a trigonal La2O2S(0001)/tetragonal KInTe2(110) junction was studied in ML-r2SCAN+rVV10 with HSE06 band edges, where its valence band lineup (La2O2S measured from KInTe2) equals -1.31 eV. a rhombohedral Al2O3(11-23)/cubic RbCaF3(100) junction was studied in ML-r2SCAN+rVV10 with HSE06 band edges, where its valence band lineup (Al2O3 measured from RbCaF3) equals 2.54 eV. a tetragonal AlInAs2(100) [zincblende (110)]/tetragonal CuBSe2(110) junction was studied in ML-r2SCAN+rVV10 with HSE06 band edges, where its valence band lineup (AlInAs2 measured from CuBSe2) equals 0.12 eV. a Ruddlesden-Popper Ca3Ti2O7(100)/rock-salt MgO(100) junction, lattice match 2 was studied in ML-r2SCAN+rVV10 with HSE06 band edges, where its valence band lineup (Ca3Ti2O7 measured from MgO) equals 0.05 eV. Within ML-r2SCAN+rVV10 with HSE06 band edges, Fd-3m C(110) on R-3c RhF3(10-14) is found to have a valence band lineup (C measured from RhF3) of 0.08 eV. Within ML-r2SCAN+rVV10 with HSE06 band edges, a cubic RbH(100)/cubic antiperovskite Ca3PN(100) junction is found to have a valence band lineup (RbH measured from Ca3PN) of -2.74 eV. Within ML-r2SCAN+rVV10 with HSE06 band edges, a rhombohedral BaTiO3(11-20)/cubic ScPdSb(110) junction, lattice match 2 is found to have a valence band lineup (BaTiO3 measured from ScPdSb) of -3.73 eV. P4/nmm LaCuOSe(102) on Pnma Sb2S3(100) was studied in ML-r2SCAN+rVV10 with HSE06 band edges, where its valence band lineup (LaCuOSe measured from Sb2S3) equals 1.11 eV. a trigonal Ge2As2Te5(0001)/tetragonal AgGaS2(101) junction was studied in ML-r2SCAN+rVV10 with HSE06 band edges, where its valence band lineup (Ge2As2Te5 measured from AgGaS2) equals 0.86 eV. Within ML-r2SCAN+rVV10 with HSE06 band edges, P42/mnm FeGa3(101) on Fd-3m La2Zr2O7(110) is found to have a valence band lineup (FeGa3 measured from La2Zr2O7) of 3.24 eV. a monoclinic ZnAs2(100)/orthorhombic ZrGeTe4(010) junction, lattice match 2 was studied in ML-r2SCAN+rVV10 with HSE06 band edges, where its valence band lineup (ZnAs2 measured from ZrGeTe4) equals 0.08 eV. Within ML-r2SCAN+rVV10 with HSE06 band edges, Pmc21 ScAlN2(010) [wurtzite (10-10)] on I4/mmm Ca4Sb2O(001) is found to have a valence band lineup (ScAlN2 measured from Ca4Sb2O) of -2.00 eV. Within ML-r2SCAN+rVV10 with HSE06 band edges, I4/mmm Ca2ZnN2(001) on P41212 TeO2(100) is found to have a valence band lineup (Ca2ZnN2 measured from TeO2) of 2.31 eV. a rhombohedral SrCN2(01-12)/cubic Mg2Sn(110) junction, lattice match 4 was studied in ML-r2SCAN+rVV10 with HSE06 band edges, where its valence band lineup (SrCN2 measured from Mg2Sn) equals -3.32 eV. Within ML-r2SCAN+rVV10 with HSE06 band edges, P-421m AgYTe2(001) on P63/mmc MoSe2(0001) is found to have a valence band lineup (AgYTe2 measured from MoSe2) of 0.48 eV. C2/m SrBi2O4(100) on P-43m Cu3VSe4(110) was studied in ML-r2SCAN+rVV10 with HSE06 band edges, where its valence band lineup (SrBi2O4 measured from Cu3VSe4) equals -1.51 eV. Within ML-r2SCAN+rVV10 with HSE06 band edges, a monoclinic Nb2O5(100)/tetragonal BaHfN2(001) junction is found to have a valence band lineup (Nb2O5 measured from BaHfN2) of -3.09 eV. a hexagonal AlN(11-20)/tetragonal SnO(001) junction was studied in ML-r2SCAN+rVV10 with HSE06 band edges, where its valence band lineup (AlN measured from SnO) equals -1.89 eV. Within ML-r2SCAN+rVV10 with HSE06 band edges, a cubic KZnF3(110)/cubic CaS(100) junction is found to have a valence band lineup (KZnF3 measured from CaS) of -3.45 eV. a β-PbF2(110)/hexagonal CuAlO2(10-10) junction was studied in ML-r2SCAN+rVV10 with HSE06 band edges, where its valence band lineup (PbF2 measured from CuAlO2) equals -2.39 eV. Within ML-r2SCAN+rVV10 with HSE06 band edges, a tetragonal La2O2Te(103)/cubic Dy2O3(110) junction (remark: 4f levels left out) is found to have a valence band lineup (La2O2Te measured from Dy2O3) of 2.61 eV. a rhombohedral RbLuS2(0001)/cubic Ge(100) junction was studied in ML-r2SCAN+rVV10 with HSE06 band edges, where its valence band lineup (RbLuS2 measured from Ge) equals -0.51 eV. Within ML-r2SCAN+rVV10 with HSE06 band edges, Fm-3m NaCl(110) on I4/m Ba2CaWO6(112) is found to have a valence band lineup (NaCl measured from Ba2CaWO6) of -0.99 eV. I4/mcm Ba3SiO5(110) on P63/mmc MoSe2(0001), fit 2 was studied in ML-r2SCAN+rVV10 with HSE06 band edges, where its valence band lineup (Ba3SiO5 measured from MoSe2) equals -0.26 eV.